Estimates from a network trained on simulations for possibly hypothetical materials:

* La4BiP3Rh10 (P-1): ML-DFT-r2SCAN plasma frequency 2.19 eV
* Y₆SbPt₃RhAu₅ (Cmmm): ML-DFT-r2SCAN shear modulus 34.0 GPa
* Sm₂Bi₂Hf₃O₁₂ (I4/mmm): ML-DFT-r2SCAN hole mass 1.73 m_e
* GaAl (Pnma), interchange of one Ga atom and one Al atom, charge: 0: ML-DFT-r2SCAN energy to exchange two nearby atoms 0.17 eV
* Zr₃Ge (P4₂/n), interchange of one Ge atom and one Zr atom, charge: 0: ML-DFT-r2SCAN energy to exchange two nearby atoms 3.06 eV
* a-(SiO₂)₀.₅₆₁(Y₂O₃)₀.₁₇₃(Ta₂O₅)₀.₁₆₅(Al₂O₃)₀.₁₀₁: ML-DFT-r2SCAN (remark: a learned potential made the glass) predicted gap with tail states 4.08 eV
* GaAs(110) covered by ScF₃(100): ML-r²SCAN+rVV10 with HSE06 band edges valence offset (film less substrate) -6.33 eV
* Al3Pt12Si (P4/mmm): ML-DFT-r2SCAN predicted band gap 0.00 eV